Estimates for ideal, clean interfaces

| compound | theory | remark | work of separation [J/m²] |
|---|---|---|---|
| KBr (001)/Mg (0001) interface | estimated r2SCAN+rVV10 | this method failed a lab check: a work of adhesion's change between two substrates | 0.19 |
| hexagonal MoC (101̄0)/cubic RuAl (111) junction | estimated r2SCAN+rVV10 | - | 4.83 |
| hexagonal NbN (101̄2)/hexagonal WN (101̄0) junction | estimated r2SCAN+rVV10 | - | 3.7 |
| cubic V₃Si (100)/rhombohedral BaNiF₆ (112̄0) junction | estimated r2SCAN+rVV10 | this method failed a lab check: work of separation | 3.62 |
| P42/mnm IrO2(101) on I4/mmm TaNi2(001) | estimated r2SCAN+rVV10 | - | 3.5 |
| P63/mmc Ru(10-10) on Fd-3m Si(100) | estimated r2SCAN+rVV10 | this method failed a lab check: work of separation | 4.21 |
| tetragonal BaTiO₃ (110)/orthorhombic Sb₂Se₃ (101) junction | estimated r2SCAN+rVV10 | - | 0.53 |
| tetragonal Hf₃Si₂ (100)/cubic HfN (100) junction | estimated r2SCAN+rVV10 | - | 2.79 |
| Ta₂Si (101)/Pt₃Sn (111) interface | estimated r2SCAN+rVV10 | this method has passed no lab check, and failed one on pairs that react | 3.95 |
| fluorite-type PtIn₂ (110)/AlB2-type YbSi₂ (101̄1) junction | estimated r2SCAN+rVV10 | - | 1.68 |
| tetragonal ZrH₂ (101)/orthorhombic perovskite NaMgF₃ (010) junction | estimated r2SCAN+rVV10 | this method failed a lab check: work of separation | 0.61 |
| Fm-3m PbS(100) on P63/mmc YCuO2(11-20) | estimated r2SCAN+rVV10 | - | 1.02 |
| cubic TiRu (110)/cubic FeSi (100) junction | estimated r2SCAN+rVV10 | this method failed a lab check: work of separation | 4.93 |
| tetragonal ZnGa₂Se₄ (001)/orthorhombic AgCuS (010) junction | estimated r2SCAN+rVV10 | - | 0.95 |
| C2/m Nb2Se(100) on Pnma Ca3SiO(100) | estimated r2SCAN+rVV10 | this method failed a lab check: work of separation | 1.12 |
| Fm-3m TbAs(100) on P-6m2 MoC(11-20) | estimated r2SCAN+rVV10 | - | 2.28 |